rhombohedral vanadium manganese platinum germanide (VMnPt4Ge2) (R-3m, rhombohedral); ML-DFT (r2SCAN); magnitude of the spin polarisation P at the Fermi energy 5.1 %
rhombohedral Fr3Cs3Mn2Sn4Cl18 (R3m, rhombohedral); ML-hybrid DFT (HSE06); predicted direct gap Eg,dir with spin-orbit coupling included 2.53 eV